We used a machine-learned model to estimate what the named method would give for every value below; these are not calculations or measurements. Some random noise has been added.

For In occupying one Si site at the junction of TiPt$_{8}$ and Si(110) (remark: an idealized interface), estimated r2SCAN meta-GGA gives the interfacial segregation energy as -1.70 eV.
This section concerns the C-Ta pair (C_{i}–Ta_{Ge}) in zinc-blende SiGe (long-range-ordered alloy), whose Eb (isolated defects minus complex) for neutral pair from neutral constituents in estimated HSE06 hybrid DFT is 3.0 eV.
Estimated HSE06 hybrid DFT neutral-pair binding energy for a pair of adjacent defects in 1L WS$_{2}$ comprising the Cl-on-S substitution and a single Bi atom replacing W: 2.5 eV.
The estimated HSE06 hybrid DFT prediction for the pair binding energy (energy cost of separating the pair) for neutral pair from neutral constituents of the Li-Zn pair (LiGe–ZnGe) in zincblende Si$_{0.5}$Ge$_{0.5}$ (F$\bar{4}$3m, ordered alloy) is 0.9 eV.
When the interface between Sn(100) and TiSi$_{2}$(001) (C54 structure) containing 1.08 ML of Cl (remark: this method has passed no lab check, and failed one on pairs that react) is treated with estimated r2SCAN+rVV10, the work of separation after relaxation is about 0.6 J/m2.
The short answer is that the estimated r2SCAN meta-GGA interfacial work of separation (both surfaces relaxed, impurity retained by the one that binds it more strongly) for the Al(001)/MoSi$_{2}$(001) (molybdenum disilicide type) interface with 13.0 atoms/nm² of P (remark: not checked against measurements) is 0.84 J/m2.
Based on estimated r2SCAN meta-GGA, the film-substrate work of separation (including relaxation, with the impurity remaining on the surface where it is more stable) for Pt(111) in contact with LiCl(110) (rock salt type) across an interface containing B at a dose of 4.1e14 cm^-2 (remark: not checked against measurements) is estimated at 0.4 J/m2.
According to estimated HSE06 hybrid DFT, the cluster binding energy (isolated neutral vacancy and dopants minus the neutral cluster) for a vacancy decorated with one In and two Al on adjacent substitutional sites in diamond-cubic Ge (Fd-3m) equals 1.9 eV.
For a system consisting of S-site Bi complexed with Cu in an interstitial position (Bi_S–Cuᵢ) in cubic ZnS, the estimated HSE06 hybrid DFT binding energy of the complex (positive means attraction) for neutral defects is about 2.6 eV.
Modelling the Ta(110)/HfO$_{2}$(101) (tetragonal zirconia structure) boundary decorated with 7.4e14 O atoms per square centimetre (remark: this method failed a lab check: a work of adhesion's change between two substrates) with estimated r2SCAN+rVV10, one finds that the relaxed separation work (lower of the values for leaving the impurity on the film or on the substrate) is 1.9 J/m2.
Property: bulk-to-interface transfer energy (dopant energy at the best interface site minus that in the semiconductor); system: an interstitial B atom at the interface of Ge(111) with an overlayer of La$_{5}$Si$_{3}$ (remark: an idealized interface); estimated r2SCAN meta-GGA value: -4.6 eV.
What does estimated r2SCAN meta-GGA give for the interface segregation energy (lowest-energy interface site minus semiconductor bulk site) of the Fe interstitial in the interfacial region of CaGe (CrB type)/Si(110) (remark: an idealized interface)? -1.87 eV.
With the estimated HSE06 hybrid DFT functional, the E_bind for neutral pair from neutral constituents (positive means attraction) for Bi on As's site next to Ca on Al's site in zinc-blende AlAs (F-43m) works out to about -0.18 eV.
The estimated HSE06 hybrid DFT value of the association energy for neutral pair from neutral constituents (energy released on pairing) for Mn on Si's site next to Zn on Ge's site in zinc-blende SiGe (F-43m, an ordered alloy) is 0.16 eV.
